1. CuGaGe₂P₄ (P2₁/c), neutral V_Cu, in the copper-rich limit: ML-r2SCAN+rVV10 formation energy E_f 1.20 eV
2. La5Am4RuN7 (Pm), neutral N vacancy, N-rich: ML-r2SCAN meta-GGA formation energy E_f 2.40 eV
3. Ba₂Se₃Zn (Pnma), neutral V_Se, in the selenium-rich limit: ML-r2SCAN meta-GGA formation energy E_f 3.54 eV
4. CoGePd (P-62m), neutral V_Pd, in the palladium-rich limit: ML-r2SCAN meta-GGA formation energy E_f 0.98 eV
5. Ca2CdO3 (Cmcm), neutral Ca vacancy, Ca-rich: ML-r2SCAN meta-GGA formation energy E_f 8.71 eV
6. ordered Zn₀.₅Mg₀.₅Se (R3m), neutral V_Se, in the selenium-rich limit: ML-r2SCAN+rVV10 formation energy E_f 4.00 eV
7. Ag₈As (I4/mmm), neutral V_Ag, in the silver-rich limit: ML-r2SCAN meta-GGA formation energy E_f 0.42 eV
8. Hf4Ti2Cu3Si4Ge2 (C2/m), neutral Cu vacancy, Cu-rich: ML-r2SCAN meta-GGA formation energy E_f 1.08 eV